1. Hf/GaN(0001): ML-r2SCAN interfacial energy γ -3.6 J m-2
2. Hf2Ga3/Ge(110): ML-r2SCAN interfacial energy γ 0.8 J m-2
3. ScNi2 on InGaP2(001): ML-r2SCAN interfacial energy γ -0.4 J m-2
4. Pd2Ge/AlN(10-10): ML-r2SCAN interfacial energy γ 2.4 J m-2